Estimated by a model fitted to DFT

{"formula": "Cu3NbS4(100)/perovskite CaSnO3(010)", "xc": "ML-estimated r2SCAN+rVV10", "separation work [J/m2]": 1.05}
{"formula": "Ta2AlC(0001)/Zr2Ni(211)", "xc": "ML-estimated r2SCAN+rVV10", "separation work [J/m2]": 4.6}
{"formula": "δ-NbN(100)/Nb(110)", "xc": "ML-estimated r2SCAN+rVV10", "separation work [J/m2]": 3.34}
{"formula": "Fm-3m K2PdCl6(111) on R-3m NaYS2(0001)", "xc": "ML-estimated r2SCAN+rVV10", "separation work [J/m2]": 0.53}
{"formula": "CoGa(110)/cubic GeTe(111)", "xc": "ML-estimated r2SCAN+rVV10", "remark": "this method failed a lab check: work of separation", "separation work [J/m2]": 1.49}
{"formula": "Ca(111)/CuGaSe2(110)", "xc": "ML-estimated r2SCAN+rVV10", "remark": "this method failed a lab check: work of separation", "separation work [J/m2]": 1.76}
{"formula": "FeAl3Si2(001)/TaC(100)", "xc": "ML-estimated r2SCAN+rVV10", "separation work [J/m2]": 2.49}
{"formula": "P63/mmc BaAgP(0001) on R-3m Bi2Te2Se(0001)", "xc": "ML-estimated r2SCAN+rVV10", "separation work [J/m2]": 0.75}